Machine-learning estimates, not calculations

| Compound | Space group | System | Theory | Pair binding energy (positive means attraction) for In_Hf^× + Zr_Hf^× → (In_Hf–Zr_Hf)^× [eV] |
|---|---|---|---|---|
| HfO2 | Pca21 | In on Hf's site next to Zr on Hf's site | surrogate HSE06 | -0.01 |